Predictions of a model fitted to DFT for known or invented materials:

Q: What does ML-r²SCAN+rVV10 give for RuTeSe (Fdd2, orthorhombic) (temperature: 300)?
A: The lattice contribution to the thermal conductivity at 300 K (directional average, single isotope per element, r2SCAN + BTE) is 18.5 W/m·K.

Q: What does an ML model of a dielectric-dependent hybrid+SOC give for the junction between LaAl0.75Sc0.25O3 and Ba0.5Sr0.5TiO3 (substrate: AgTaO3(001)) (remark: this method failed a lab check)?
A: The valence-band offset (LaAl0.75Sc0.25O3 minus Ba0.5Sr0.5TiO3) is -0.26 eV.

Task: estimate the ML-r²SCAN result for Na4Ca2MgSi2N6 (P-1).
Answer: εs 12.5

Task: estimate the ML model of a dielectric-dependent hybrid+SOC result for the junction between K0.5Na0.5SbO3 and Y0.5Bi0.5ScO3 (substrate: CaZr0.75Ti0.25O3(001)) (remark: this method failed a lab check).
Answer: conduction-band offset (Y0.5Bi0.5ScO3 minus K0.5Na0.5SbO3) 3.29 eV

Q: What does ML-r²SCAN give for MgZr(SO4)3 (R3c, rhombohedral)?
A: The CBM effective mass is 5.9 m_0.

Q: What does ML-r²SCAN+rVV10 give for two-layer HfTiTe4 (remark: this method failed a lab check)?
A: The separation work is 0.338 J/m^2.

Task: estimate the ML-r²SCAN result for a (31-1)-oriented surface of U2Ir2C3 (C2/m, monoclinic).
Answer: specific surface energy 1.44 J/m^2

Q: What does ML-r²SCAN+rVV10 with HSE06 band edges give for single-layer MoSSe (Se side down)/HfSiS (remark: this method failed a lab check)?
A: The Schottky barrier to the conduction band is 1.17 eV.

Q: What does ML-r²SCAN give for KRbTi2Cr2S8 (Cm, monoclinic)?
A: The ΔHf is -1.40 eV per atom.

Q: What does ML-r²SCAN give for a (100)-oriented surface of Na4Ce2Zr7Cu4S21 (C2/m, monoclinic)?
A: The ionization potential (IP) is 3.51 eV.

Q: What does an ML model of a learned potential give for a-Si0.79Ta0.21O2.1?
A: The ρ_mass is 3.22 g/cm3.

Task: estimate the ML-BEEF-vdW result for Y3Zr6Fe3Ni10Rh3 (Pm, monoclinic).
Answer: ΔHf -0.45 eV per atom